# Values estimated by a neural network for known or invented materials (not first-principles results)

crystal  space group  system  theory  remark  result
Ge2Te3Cl2  P21  -  ML-r²SCAN+rVV10  -  electron effective mass 0.63 m_e
CoCl2·4H2O  P21/c, No. 14  -  ML-r²SCAN+U  without LO-TO splitting  highest zone-center phonon 3745 cm-1
monolayer antimony telluride contacted by cadmium (0001)  -  -  ML-r²SCAN+rVV10 with HSE06 band edges  this method failed a lab check  electron barrier -0.31 eV
In0.125Al0.0625Ga0.8125As–Al0.875Ga0.125As0.6875Sb0.3125 heterointerface on a (001) InP substrate  -  -  ML-HSE06 with spin–orbit coupling  this method failed a lab check  hole barrier from the first layer into the second 0.18 eV
(SiO2)0.824(Al2O3)0.118(La2O3)0.059 glass  -  -  ML-DFT (r2SCAN)  a learned potential made the glass  estimated gap with tail states 4.39 eV
PtTe (0001) [R-3m] on KLaTe2 (0001) [R-3m]  -  -  ML-r²SCAN+rVV10  this method failed a lab check  work of separation 0.28 J/m²
monolayer PbI2 on Ag(100)  -  -  ML-r²SCAN+rVV10  -  unrelaxed work of separation 0.40 J/m²
TaCoSi2 (113)  Pnnm, No. 58  -  an ML model of the study of adsorption in HSE06+D4 (starting from r²SCAN's structures)  -  adsorption energy of S by HSE06+D4 -2.34 eV
Ba7LaRh3  R3m  -  ML-r²SCAN+rVV10  -  bulk modulus 13.4 GPa
C13H17NOS (01-1)  P-1, No. 2  from the bulk band edges  ML-hybrid DFT (HSE06)  -  ionization potential 5.54 eV
zirconium nitride–InGaAs2 (110) interface  -  -  ML-r²SCAN with HSE06 band edges  this method failed a lab check  electron barrier -0.10 eV
ScAlN2 (010) [Pmc21] [wurtzite (10-10)]/barium titanate (010) [Amm2] heterointerface, coincidence cell 2  -  -  ML-r²SCAN+rVV10 with HSE06 band edges  -  valence offset (film less substrate) 2.25 eV
YAl2B2  P-3m1, No. 164  neutral V_Al defect, Al-rich  ML-DFT (r2SCAN)  -  formation energy 1.02 eV
CuAlTe2  I-42d  In on Al's site  ML-hybrid DFT (HSE06)  further charges may be stable  transition level above valence band (0/-1) 1.86 eV
thallium (0001) in contact with lanthanum aluminate (11−20) (rhombohedral perovskite structure)  -  -  ML-r²SCAN+rVV10  this method failed a lab check  work of separation 0.54 J/m²
Ag  Fm-3m, No. 225  isolated Sb solute atom  ML-DFT (r2SCAN)  -  heat of solution from its element 0.23 eV
Sr4ZnO5  P-1, No. 2  -  ML-r²SCAN+U  -  formation energy -2.71 eV/atom
PtO2 (112)  P41212, No. 92  -  ML-r²SCAN+rVV10  -  surface energy 1.88 J/m2
KGaCoAgO4  P3m1, No. 156  -  ML-HSE06 with spin-orbit coupling where it matters, averaged at 300 K  -  mean hole mass in HSE06 3.6 mₑ
Ba2Ni2In3  C2/m, No. 12  -  ML-DFT (r2SCAN)  -  bulk modulus 46.7 GPa
GaGeS3  Imm2, No. 44  -  ML-r²SCAN and r²SCAN+rVV10  -  electronic permittivity 5.65
Cs4Ti5O12  C2/m, No. 12  -  ML-DFT (r2SCAN)  -  electron effective mass 6.7 m_e
amorphous As43Mg29Ta28 oxynitride with 7% N  -  -  ML-DFT (r2SCAN)  a learned potential made the glass  estimated gap with tail states 3.27 eV
RbCaH3  Pm-3m, No. 221  -  ML-DFT (r2SCAN)  -  mean lattice thermal conductivity with one isotope of each element at 300 K by the Boltzmann equation in r2SCAN 5.8 W/(m K)